Surrogate-model predictions.

ML-r²SCAN with hybrid band edges run on interface between cadmium oxide and 4H-SiC (remark: a learned potential made the glass; this method failed a lab check) finished: electron barrier = -1.85 eV
ML-r²SCAN with hybrid band edges run on interface between Dy₀.₈Mg₀.₂S₁.₄ and 4H-SiC (remark: a learned potential made the glass; this method failed a lab check; 4f levels left out) finished: electron barrier = -0.12 eV